Machine-learning estimates, not calculations

Formula	Method	Remark	Ideal work of separation [J m-2]
Cr(100) on CaTi2O4(001)	ML-r2SCAN+rVV10	-	2.1
LaRh(010) on Pt2Ge3(100)	ML-r2SCAN+rVV10	-	2.5
Co2MnGe(110) on SrBi2Ta2O9(100)	ML-r2SCAN+rVV10	this method failed a lab check: work of separation	1.7
P4/mmm CoPt(001) on Fm-3m Th(100)	ML-r2SCAN+rVV10	-	4.5
VP(10-10) on TbZn(100)	ML-r2SCAN+rVV10	-	2.9
W2B(101) on Ni2Si(101)	ML-r2SCAN+rVV10	-	5.1
Na4OI2(001) on BaSnF6(10-10)	ML-r2SCAN+rVV10	-	0.2
bcc W(110) on SrSn(010)	ML-r2SCAN+rVV10	-	1.8
BeTe(110) on SnO2(100)	ML-r2SCAN+rVV10	-	1
Ti(0001) on MnPt(001)	ML-r2SCAN+rVV10	-	4.6
Fm-3m Pb(111) on R-3m KLaO2(0001)	ML-r2SCAN+rVV10	this method failed a lab check: work of separation	0.3
YB2(10-11) on NdHg(111)	ML-r2SCAN+rVV10	-	2.2
orthorhombic BaTiO3(010) on CsICl2(01-12)	ML-r2SCAN+rVV10	-	0.5
ScNbO4(010) on AgYTe2(001)	ML-r2SCAN+rVV10	-	0.8
LaCu2(10-11) on SrGa4O7(110)	ML-r2SCAN+rVV10	this method failed a lab check: work of separation	2.1
V3Sb(111) on YGa2(0001)	ML-r2SCAN+rVV10	-	3.7